Here we consider Tl2CoP2S6, which has an ML-estimated bandgap of 2.00 eV. Here we consider Zr0.59Ta1.41N3.03O0.12, which has an ML-estimated bandgap of 1.72 eV. Here we consider Al2Ag2Bi2Se3Br8, which has an ML-estimated bandgap of 2.01 eV. Here we consider Ga1.14Sb0.86Se0.06, which has an ML-estimated bandgap of 0.83 eV. Here we consider Cd3PS4Cl (P63mc), which has an ML-estimated bandgap of 2.67 eV. Here we consider NaIn2TlSe4, which has an ML-estimated bandgap of 1.67 eV. Here we consider Sr3Ga0.95In0.05Sb3, which has an ML-estimated bandgap of 0.92 eV. Here we consider Cs2Te0.2Se0.8I6, which has an ML-estimated bandgap of 1.38 eV. Here we consider BI1.8Br1.2, which has an ML-estimated bandgap of 4.02 eV. Here we consider Cu2Sn0.3Si0.7S3, which has an ML-estimated bandgap of 2.25 eV. Here we consider Ti0.89Fe0.11O2, which has an ML-estimated bandgap of 2.77 eV. Here we consider Ga5CuO8, which has an ML-estimated bandgap of 1.29 eV.